* Sm$_{2}$O$_{3}$ (space group Ia$\bar{3}$, No. 206), V$_\text{Sm}$ defect, optimal growth conditions for forming the defect: ML-r²SCAN with HSE06 band edges (remark: further charges may be stable) defect formation energy E^f for a mid-gap Fermi level 2.72 eV
* Ge$_{0.25}$Si$_{0.75}$–Ge$_{0.5}$Si$_{0.5}$ heterointerface, strained to Ge (110): ML-HSE06 with spin–orbit coupling (remark: this method failed a lab check) valence-band edge of Si$_{0.75}$Ge$_{0.25}$ above that of Si$_{0.5}$Ge$_{0.5}$ -0.12 eV
* GaN covered by amorphous Al$_{0.9}$Si$_{0.1}$O$_{1.55}$: ML-r²SCAN with hybrid band edges (remark: a learned potential made the glass; this method failed a lab check) conduction-band edge of Al$_{0.9}$Si$_{0.1}$O$_{1.55}$ above that of GaN 2.83 eV
* Ra$_{4}$Te$_{7}$S (space group R$\bar{3}$, No. 148), N$_\text{Te}$ defect: ML-HSE06 (remark: further charges may be stable) (0/-1) CTL above the VBM 0.65 eV
* SiGe2O6 (space group P42/mnm): ML-r2SCAN static k value 11.8
* La3Zn3As (space group Fd-3m), Zn migration by the interstitial mechanism, path: the easiest: ML-r²SCAN on a learned potential's paths E$_{m}$ 0.43 eV
* Fd-3m C(110) on Pmc21 InGaN2(110) [wurtzite (10-10)]: ML-r²SCAN+rVV10 with HSE06 band edges valence-band edge of C above that of InGaN$_{2}$ 0.48 eV
* Pb2VO2F5 (space group P-1): ML-r2SCAN modulus of rigidity 18.0 GPa
* Al$_{2}$SeO$_{6}$ (space group P4$_{2}$/mnm, No. 136): ML-r2SCAN (remark: without LO-TO splitting) ω$_{max}$(Γ) 854 1/cm
* SmRh$_{6}$Ge$_{4}$ (space group P$\bar{6}$m2, No. 187), (20$\bar{2}$1) facet: ML-r2SCAN workfunction 4.31 eV
* Y$_{2}$InBiO$_{8}$ (space group Cmmm, No. 65): ML-r2SCAN formation enthalpy -2.20 eV atom⁻¹
* AuAl$_{2}$(111) contact to 1L-PtTe$_{2}$: ML-r²SCAN+rVV10 with HSE06 band edges (remark: this method failed a lab check) n-type barrier height 0.79 eV
* CdZn4Te4S (space group Imm2), Li on Cd's site, in the growth that favours it most: ML-r²SCAN+rVV10 with HSE06 band edges (remark: further charges may be stable) defect formation energy E^f for a mid-gap Fermi level -0.21 eV
* amorphous As26Sb18Se56: ML-HSE06 (remark: a learned potential made the glass) predicted electronic band gap ignoring tail states 2.00 eV
* InRhGe3 (space group I4mm): ML-r2SCAN electron-phonon resistivity at 300 K 36.7 micro-ohm cm
* Pr$_{2}$BC$_{2}$ (space group C2/m, No. 12), (10$\bar{3}$) facet: ML-r2SCAN specific surface energy 1.16 J m-2
* S3Al (space group Pm-3m): ML-r2SCAN electron-phonon resistivity at 300 K 22.4 micro-ohm cm
* Y$_{2}$Au$_{2}$Bi (space group Cmmm, No. 65), (131) facet: an ML model of the study of adsorption in HSE06 (starting from r²SCAN+rVV10's structures) HSE06 ΔE$_{ads}$(S) -2.12 eV
* BaAlIrO$_{6}$ (space group P312, No. 149): ML-r2SCAN (remark: without LO-TO splitting) ω$_{max}$(Γ) 751 1/cm
* amorphous Si54Sr46 oxynitride with 20% N: ML-r2SCAN (remark: a learned potential made the glass) predicted E$_{g}$ (with band tails) 3.28 eV
* Zr$_{3}$Tc$_{2}$Pd (space group C2/m, No. 12): ML-r2SCAN predicted band-gap energy 0.00 eV
* I4/mmm Rb$_{2}$HgO$_{2}$(001) on an I$\bar{4}$2d CuBS$_{2}$(110) substrate: ML-r²SCAN+rVV10 (remark: this method failed a lab check) ideal work of separation (W$_{sep}$) 0.21 J m-2
* GaSb–In$_{0.5}$Al$_{0.5}$As$_{0.4375}$Sb$_{0.5625}$ heterointerface, strained to GaSb (001): ML-HSE06 with spin–orbit coupling (remark: this method failed a lab check) conduction-band edge of In$_{0.5}$Al$_{0.5}$As$_{0.4375}$Sb$_{0.5625}$ above that of GaSb -0.01 eV
* amorphous Cu41Si59: ML-r2SCAN (remark: a learned potential made the glass; the modulus is about 15% above a fully relaxed glass's) tensile modulus 100 GPa
* In$_{6}$TeSe$_{12}$ (space group R$\bar{3}$, No. 148): ML-r2SCAN static k value 25.8
* amorphous Co41B46P13: ML-r2SCAN (remark: a learned potential made the glass; the modulus is about 15% above a fully relaxed glass's) tensile modulus 200 GPa
* TaIr$_{3}$Zn$_{2}$ (space group P4/mmm, No. 123): ML-r2SCAN formation enthalpy -0.48 eV atom⁻¹
* Ga5AsSe9 (space group P63cm): ML-r²SCAN+rVV10 formation enthalpy -0.54 eV atom⁻¹
* P63/mmc C(0001) on F-43m InP(100): ML-r²SCAN+rVV10 (remark: this method failed a lab check) ideal work of separation (W$_{sep}$) 0.29 J m-2
* CdPdO$_{3}$ (space group R$\bar{3}$, No. 148): ML-HSE06 formation enthalpy -0.68 eV atom⁻¹
* Cu$_{2}$In$_{2}$SeS$_{3}$ (space group C2, No. 5), Mg$_\text{In}$ defect: ML-HSE06 (remark: further charges may be stable) (0/-1) CTL above the VBM 0.05 eV
* Pt4Se (space group P-421c), (111) surface: ML-r2SCAN specific surface energy 1.08 J m-2